Typical value at room temperature, ML-estimated bandgap of H9K2Mn: 4.1 eV
Typical value at room temperature, ML-estimated enthalpy of formation of LiBr0.38I0.62: -1.54 eV atom⁻¹